A fitted model's guesses for materials that may not exist:

formula	symmetry	system	method	remark	result
niobium nitride (100)/1L-PdS2	-	-	ML-r2SCAN+rVV10	-	unrelaxed work of separation 2.51 J/m²
Li3Co2GaO6	C2/m	(10-1) surface	ML-r2SCAN+U	-	surface energy 1.26 J/m²
Cu2TiHgTe3S	Cm	-	ML-HSE06	-	estimated band gap 1.00 eV
silicon (100) with a Cu2As overlayer	-	-	ML-r2SCAN	-	interface energy 0.46 J/m²
Ca3NbN	R-3m	-	ML-HSE06	-	estimated band gap 0.00 eV
La3O4Cl	P4/mmm	-	ML-r2SCAN	-	shear modulus 26.9 GPa
3C-SiC (110) with an Y3Au2 overlayer	-	-	ML-r2SCAN	-	interface energy 1.50 J/m²
MgYGeSe3	Cmcm	-	ML-r2SCAN+rVV10	-	formation energy -1.28 eV per atom
barium hexafluorotitanate (BaTiF6)	R-3m	Ag_Ti center	ML-HSE06	further charges may be stable	transition level above valence band (0/-1) 2.38 eV
Ac2Ni	P-3m1	-	ML-r2SCAN+rVV10	-	bulk modulus 26.0 GPa
Na(110) on Mg2SiO4(100) (olivine structure)	-	-	ML-r2SCAN+rVV10	this method failed a lab check	work of separation 0.71 J/m²
AgPtAl2S4	P2/m	-	ML-r2SCAN	-	shear modulus 33.4 GPa
Ca2MgFe(CO3)4	P-1	at 300 K	ML-r2SCAN+U	-	isotopically pure lattice thermal conductivity 4.2 W/(m K)
MgBa4O5	P3m1	-	ML-r2SCAN	-	electronic permittivity by r2SCAN 3.79
Au(001) on Si-ended La2SiO5(010) (X1 oxyorthosilicate structure)	-	-	ML-r2SCAN+rVV10	this method failed a lab check	work of separation 0.72 J/m²
AgAlI4 (112) surface	I-4	-	ML-r2SCAN	-	surface energy 0.12 J/m²
β-Ga2O3/β-Ga0.75Al1.25O3 heterostructure, strained to β-Al1.5In0.25Ga0.25O3 (010)	-	-	an ML model of a dielectric-dependent hybrid + spin-orbit coupling	this method failed a lab check	electron barrier from the first layer into the second 1.35 eV
phosphorus (P)	Cmce	Sb at infinite dilution	ML-r2SCAN+rVV10	-	heat of solution from its element 0.89 eV
NbZnAl2	P4/mmm	neutral Vac_Zn center, Zn-rich limit	ML-r2SCAN	-	formation energy 0.60 eV
K4SrU3O12	P6222	K_U center	ML-HSE06	further charges may be stable	transition level above valence band (0/-1) 1.37 eV
strontium diselenite (SrSe2O5)	P-1	-	ML-r2SCAN+rVV10	-	shear modulus 20.6 GPa
Cd2Zn2Te3Se	C2	-	ML-r2SCAN+rVV10, averaged at 300 K	-	mean hole mass 0.51 mₑ
Mn7Pd9	I4/mmm	-	ML-r2SCAN	-	formation energy -0.49 eV per atom
Li2V2Si3Ge9Ir16 (100) surface	Cmm2	-	ML-r2SCAN	-	surface energy 1.60 J/m²
BaZn6Pd7F42	R-3	-	ML-r2SCAN	without LO-TO splitting	highest zone-center phonon 632 cm⁻¹
cadmium telluride (110) with a Ti2Pd overlayer	-	-	ML-r2SCAN	-	interface energy 0.56 J/m²
Pr2Ti3O9	Pnma	T/K = 300	ML-r2SCAN	-	isotopically pure lattice thermal conductivity 2.63 W/(m K)
Nb8Fe12IrRh3	I4mm	-	ML-r2SCAN	-	formation energy -0.10 eV per atom
a-Sn33Ge21Se46	-	-	ML-r2SCAN+rVV10	a learned potential made the glass	formation energy -0.19 eV/atom
MgAl2ZnCu2 (210) surface	Pnma	-	ML-r2SCAN	-	work function 4.19 eV
a-Ga8Te45S47	-	-	ML-r2SCAN+D3	a learned potential made the glass	formation energy -0.08 eV/atom
C5H5CuN4	Pca21	-	ML-PBEsol	-	bulk modulus 17.7 GPa